Estimated by a model fitted to DFT

| formula | method | remark | work of separation [J/m^2] |
|---|---|---|---|
| hexagonal Hf (10-11)/SiO2 (100) [I-42d] stack | surrogate r²SCAN+rVV10 | this method failed a lab check: work of separation | 3.18 |
| P63/mmc Ta3AlC2(0001) on R-3m CsICl2(10-11) | surrogate r²SCAN+rVV10 | this method failed a lab check: work of separation | 2.11 |
| Pm-3m ThRh3(110) on P63mc InN(11-20) | surrogate r²SCAN+rVV10 | this method failed a lab check: work of separation | 2.78 |
| hexagonal LiPd (10-10)/orthorhombic Cu3Sn (021) stack | surrogate r²SCAN+rVV10 | - | 2.99 |
| ζ-Fe2N-type W2C (101)/hexagonal Pt2Si3 (0001) stack | surrogate r²SCAN+rVV10 | - | 3.94 |
| Fm-3m Al(110) on Fm-3m CdF2(111) | surrogate r²SCAN+rVV10 | this method failed a lab check: work of separation | 1.15 |
| Fm-3m LiF(100) on P42/mnm FeF2(001) | surrogate r²SCAN+rVV10 | - | 0.7 |
| Fd-3m HfW2(110) on R-3 MgTiO3(01-12) | surrogate r²SCAN+rVV10 | this method failed a lab check: work of separation | 2.33 |